compound	theory	remark	effective work function [eV]
crystalline Ir3Ni/a-HfO2 stack, with 4.5 interfacial O atoms per nm²	ML-DFT-r2SCAN	a learned potential made the glass; this method failed a lab check	5.55
Sc3Ti/a-HfO2 stack, with 2 interfacial O atoms per nm²	ML-DFT-r2SCAN	a learned potential made the glass; this method failed a lab check	3.39